monoclinic As2Eu7Fe7Pd7Y36 (No. 9) was studied in ML-r2SCAN, where its size of the spin polarisation at Fermi level equals 10.8 %.
Within ML-r2SCAN+U, rhombohedral O13PtTe6 (No. 148) is found to have a vibrational free energy (600 K) of -71 meV/atom.
Sn (100) bonded to delafossite-type PdCoO2 (01−11) was studied in ML-r2SCAN+rVV10 (remark: this method failed a lab check), where its work of adhesion (at most twice the metal's surface energy) equals 1.19 J/m².
Within ML-r2SCAN, tetragonal Ga3MgRu4Y2 (No. 115) is found to have a density of 7.51 g/cm³.
monoclinic Cd3InLiMgO6 (No. 5) was studied in ML-r2SCAN, where its electron Frohlich coupling equals 1.13.
Within ML-r2SCAN, orthorhombic Ag4Ge6In9Sc3Y2 (No. 71) is found to have an interband ε2 (0.5 eV) of 80.
Hf2Nb10AsN9 (P3) was studied in ML-r2SCAN, where its mean interband ε2 from 800 to 2500 nm equals 47.0.
Within ML-r2SCAN, tetragonal Ca2GeLaSb (No. 129) is found to have a reflectance (450 nm) of 39.3 %.